| compound | space group | functional | heat of formation [eV per atom] |
|---|---|---|---|
| Sr2YPd | Pnma | ML-DFT-r2SCAN | -0.35 |
| orthorhombic GePt2Zn | Pmmn, No. 59 | ML-DFT-r2SCAN | -0.48 |
| monoclinic Ca3Ir10Pd3W | Cc, No. 9 | ML-DFT-r2SCAN | -0.33 |
| monoclinic Au3Sr2GaO6 | C2/m, No. 12 | ML-DFT-r2SCAN | -1.56 |
| hexagonal NbCo3Rh3 | P6_3/mmc, No. 194 | ML-DFT-r2SCAN | -0.14 |
| triclinic TaIn4Fe3Cu8S16 | P-1, No. 2 | ML-DFT-r2SCAN | -0.56 |
| CaTa3PtN3 | Pmn21 | ML-DFT-r2SCAN | -1.26 |
| CoSb2 | P21/c | ML-r2SCAN+rVV10 | -0.11 |
| Nb7Mo5 | P4/mmm | ML-DFT-r2SCAN | -0.11 |
| tetragonal ordered Ba0.5Ca0.5Er3Ir7Sn7 | P4mm, No. 99 | ML-DFT-r2SCAN | -0.64 |
| orthorhombic RbBaTaMoO6 | Fddd, No. 70 | ML-DFT-r2SCAN | -2.75 |
| orthorhombic RbMnCu2Br8 | Amm2, No. 38 | ML-r2SCAN+U+rVV10 | -0.80 |
| tetragonal LiGaSn2N4 | I-42m, No. 121 | ML-DFT-HSE06 | -0.14 |
| monoclinic Sr2La2Y3Sn | P2_1/m, No. 11 | ML-DFT-r2SCAN | -0.19 |
| triclinic BaGeTiF6 | P1, No. 1 | ML-r2SCAN+U | -3.38 |
| orthorhombic K2Ti2InCuSe6 | Cmcm, No. 63 | ML-r2SCAN+rVV10 | -1.14 |